Surrogate-model predictions

## bcc W(110) on MnF2(100)
ML-estimated r2SCAN+rVV10 results
remark: this method failed a lab check: work of separation
W_sep: 1.54 J m⁻²

## Nb5Ge3(110) on BaPbO3(001)
ML-estimated r2SCAN+rVV10 results
remark: this method failed a lab check: work of separation
W_sep: 4.62 J m⁻²

## Im-3m Ta(100) on I-42d CuGaSe2(110)
ML-estimated r2SCAN+rVV10 results
remark: this method failed a lab check: work of separation
W_sep: 2.92 J m⁻²

## Ni3Si(110) on ZnPtF6(01-12)
ML-estimated r2SCAN+rVV10 results
remark: this method failed a lab check: work of separation
W_sep: 1.47 J m⁻²

## MgPd(111) on rhombohedral Ga2O3(0001)
ML-estimated r2SCAN+rVV10 results
remark: this method failed a lab check: work of separation
W_sep: 2.56 J m⁻²

## P-3m1 ThCu2P2(10-11) on P2/c ScNbO4(110)
ML-estimated r2SCAN+rVV10 results
W_sep: 1.07 J m⁻²

## Hf(10-11) on Sn(110)
ML-estimated r2SCAN+rVV10 results
W_sep: 2.78 J m⁻²

## SrO(100) on BaZrO3(100)
ML-estimated r2SCAN+rVV10 results
W_sep: 1.3 J m⁻²